formula, method, remark, elastic modulus (E) [GPa]
amorphous Si55Y36Ca9 oxynitride with 62% N, ML-r2SCAN+rVV10, a learned potential made the glass, 135